NaBaF4 (0 1 0) (P2_1/c, no. 14), from the bulk band edges
functional: ML-r2SCAN+U
ionization potential: 7.83 eV

Ti5VGa2 (P-4m2, no. 115)
functional: ML-r2SCAN
energy of formation: -0.32 eV per atom

CaScGa3 (1 3 0) (Cmcm, no. 63)
functional: ML-r2SCAN
adsorption energy of OH by r2SCAN: -1.91 eV

a-Hf0.87Al0.13OxNy (N/(N+O) = 0.73)
functional: ML-r2SCAN
remark: a learned potential made the glass
static dielectric constant: 24.4

Sc17B2S7 (0 1 0) (P2/m, no. 10)
functional: ML-r2SCAN
surface energy: 1.16 J/m²

HfAl8In8Pb7O40 (Pmn2_1, no. 31)
functional: ML-PBEsol+U
electronic permittivity: 5.24

Sr2Zn2In (Cmmm, no. 65)
functional: ML-r2SCAN
plasma frequency: 4.81 eV

HgGa2O4 (Fd-3m, no. 227), mercury vacancy migration, ion charge: 2, path: the easiest
functional: ML-r2SCAN on a learned potential's paths
migration barrier: 0.72 eV

SrRu4O8 (Pmm2, no. 25)
functional: ML-r2SCAN
shear modulus: 57 GPa

La5Au2Bi2 (P1, no. 1)
functional: ML-r2SCAN+rVV10
energy of formation: -0.95 eV per atom

Ca3NiSb2O9 (0001) (P6_3/mmc, no. 194), from the bulk band edges
functional: ML-HSE06
ionization potential: 5.93 eV

Pm47Dy16Fe (Cm, no. 8)
functional: ML-r2SCAN
remark: 4f levels left out
estimated band gap: 0.00 eV

Pa3In4PSe16 (Cmm2, no. 35)
functional: ML-r2SCAN and r2SCAN+rVV10
static permittivity: 12.1

C8H8CoI4O2Se2 (0 1 0) (P2_1/c, no. 14), from the bulk band edges
functional: ML-r2SCAN+rVV10
ionization potential: 5.39 eV

YMg2ScMo4O12 (I4/mmm)
functional: ML-r2SCAN
bulk modulus: 189 GPa

lanthanum arsenate (LaAsO4) (Cmcm, no. 63), point defect v_O^0, O-rich limit
functional: ML-r2SCAN
defect formation energy: 2.40 eV